Surrogate-model predictions

At the ML-estimated HSE06 level, Nb at the Al position adjacent to H at an interstitial site in wurtzite aluminum nitride [#186] (remark: shallow levels aren't counted) shows a (+3/+1) level relative to the valence band maximum of 1.62 eV.
According to estimated HSE06, a S substitutional adjacent to Mn at an interstitial site in germanium-I (remark: shallow levels aren't counted) has a (+1/0) level relative to the valence band maximum of 0.72 eV.
According to estimated HSE06, Ca at the Hf position adjacent to N at an interstitial site in ordered Hf0.5Zr0.5O2 [#7] (alloy with ordered site occupancy) (remark: shallow levels aren't counted) has a (+1/0) level relative to the valence band maximum of 1.65 eV.
According to ML-HSE06, In on Mo's site next to Zr on Mo's site in 2H-MoS2 [P63/mmc] (remark: shallow levels aren't counted) has a (-1/-2) level relative to the valence band maximum of 0.21 eV.
At the ML-predicted HSE06 level, Ga at the S position adjacent to N at an interstitial site in 2H-tungsten disulfide (remark: shallow levels aren't counted) shows a (+1/0) level relative to the valence band maximum of 0.19 eV.
According to ML-HSE06, a vacancy of C next to interstitial Co in C [Fd-3m] (remark: shallow levels aren't counted) has a (-1/-2) level relative to the valence band maximum of 4.88 eV.
According to ML-predicted HSE06, Br at the N position adjacent to a Ga vacancy in hexagonal gallium nitride (remark: shallow levels aren't counted) has a (+2/+1) level relative to the valence band maximum of 0.51 eV.
According to surrogate HSE06, La on B's site next to Si on B's site in BN [F-43m] (remark: shallow levels aren't counted) has a (+1/-1) level relative to the valence band maximum of 5.26 eV.
According to ML-predicted HSE06, Be at the Zr position adjacent to Ta at the Zr position in baddeleyite (zirconium dioxide) (remark: shallow levels aren't counted) has a (+2/+1) level relative to the valence band maximum of 0.62 eV.
According to surrogate HSE06, Ni at an interstitial site adjacent to Ni at an interstitial site in A-lanthana (remark: shallow levels aren't counted) has a (+1/0) level relative to the valence band maximum of 2.89 eV.
At the ML-estimated HSE06 level, W at the Hf position adjacent to W at the Hf position in monoclinic hafnia (remark: shallow levels aren't counted) shows a (-2/-3) level relative to the valence band maximum of 5.51 eV.
At the ML-predicted HSE06 level, vanadium at the Si position adjacent to vanadium at the Si position in 4H-silicon carbide (remark: shallow levels aren't counted) shows a (0/-1) level relative to the valence band maximum of 2.03 eV.
According to ML-estimated HSE06, As at the In position adjacent to Si at the Ga position in IGZO [#10] (alloy with ordered site occupancy) (remark: shallow levels aren't counted) has a (+3/+1) level relative to the valence band maximum of 2.23 eV.
At the ML-HSE06 level, Al at the Ga position adjacent to K at the Ga position in beta-gallium(III) oxide [#12] (remark: shallow levels aren't counted) shows a (-1/-2) level relative to the valence band maximum of 1.62 eV.
According to estimated HSE06, S on O's site next to Sn on Al's site in alpha-Al2O3 [R-3c] (remark: shallow levels aren't counted) has a (+3/+1) level relative to the valence band maximum of 1.11 eV.
According to estimated HSE06, an In vacancy adjacent to F at an interstitial site in zinc blende indium phosphide (remark: shallow levels aren't counted) has a (-1/-2) level relative to the valence band maximum of 0.89 eV.
At the ML-HSE06 level, Be at an interstitial site adjacent to the Si self-interstitial in diamond cubic silicon (remark: shallow levels aren't counted) shows a (+2/+1) level relative to the valence band maximum of 0.36 eV.
According to ML-HSE06, C on Si's site next to Sb on Si's site in alpha-quartz SiO2 [P3221] (remark: shallow levels aren't counted) has a (+1/-1) level relative to the valence band maximum of 4.32 eV.
At the ML-estimated HSE06 level, C on Si's site next to Sn on Si's site in beta-Si3N4 [P63/m] (remark: shallow levels aren't counted) shows a (0/-2) level relative to the valence band maximum of 3.95 eV.
According to ML-estimated HSE06, Ca at the Zn position adjacent to Co at an interstitial site in zinc telluride [#216] (remark: shallow levels aren't counted) has a (0/-1) level relative to the valence band maximum of 2.17 eV.
According to surrogate HSE06, Sr at the Mg position adjacent to Cu at an interstitial site in magnesium oxide [#225] (remark: shallow levels aren't counted) has a (+3/+2) level relative to the valence band maximum of 0.37 eV.
At the ML-predicted HSE06 level, Li at an interstitial site adjacent to Ni at an interstitial site in wurtzite zinc oxide (remark: shallow levels aren't counted) shows a (+2/+1) level relative to the valence band maximum of 1.72 eV.
According to ML-HSE06, F at an interstitial site adjacent to vanadium at an interstitial site in ceria (cerium dioxide) (remark: shallow levels aren't counted) has a (+1/0) level relative to the valence band maximum of 2.77 eV.
At the surrogate HSE06 level, an O vacancy adjacent to Cl at an interstitial site in hafnon (hafnium silicate) (remark: shallow levels aren't counted) shows a (-2/-3) level relative to the valence band maximum of 6.53 eV.